Estimates for ideal, clean interfaces

1. BP(111)B with a hexagonal La(0001) overlayer: estimated r²SCAN+rVV10 (remark: this method failed a lab check: work of separation) work of separation 3.2 J/m²
2. ZnSe2(100) with a Cs(100) overlayer: estimated r²SCAN+rVV10 (remark: this method failed a lab check: work of separation) work of separation 0.9 J/m²
3. In(110) with a Nb3B4(101) overlayer: estimated r²SCAN+rVV10 work of separation 2.6 J/m²
4. NdSF(001) with a LaCuOSe(101) overlayer: estimated r²SCAN+rVV10 work of separation 0.9 J/m²